Estimated by a model fitted to DFT

crystal & functional & remark & work of separation [J/m²] \\
\hline
rhombohedral MgPSe$_{3}$(0001) on an orthorhombic InGaN$_{2}$(010) [wurtzite (10-10)] substrate & ML-estimated r2SCAN+rVV10 & - & 0.56 \\
cubic YbIn(111) on a trigonal La$_{2}$O$_{3}$(0001) substrate & ML-estimated r2SCAN+rVV10 & this method failed a lab check: work of separation & 0.92 \\
Ama2 Sr2SnS4(100) on P21/m HfSe3(10-1) & ML-estimated r2SCAN+rVV10 & - & 0.45 \\
tetragonal Zr$_{2}$Ni(101) on a trigonal CaCd$_{2}$P$_{2}$(10$\bar{1}$1) substrate & ML-estimated r2SCAN+rVV10 & this method failed a lab check: work of separation & 2.18 \\